Estimates, from a fitted model

ML-estimated Young's modulus [gigapascals]
SmLiSi: 108
B2Ni2O5: 210
Fe₀.₉₆Ni₀.₀₄ (P6₃/mmc): 196
Tm₀.₀₂Zr₀.₉₈SiRu: 276
Al0.8Au0.2BMo: 311
Ti0.72Mo0.28C: 489
TiSi4CN4: 306
Tl₅Mn₂: 42.1
SnLiTe₃P₇O₂₆: 70
Rh₂V: 289
TiGe: 196
MoCo: 259
Si₂BS: 111
Pt31S9: 123
Ta₀.₈₅Mo₀.₁₅FeSi: 309
Eu₀.₀₇Pb₀.₉₃Se: 66
NiHfAs: 187
Cu₃Ti₄BaO₁₂: 235
Ru₃Fe: 400